ML-r2SCAN+rVV10 gives Cs6Nb3CrTe6S3 [C2/m, no. 12] a distance to the next conduction band of its spin of 0.06 eV.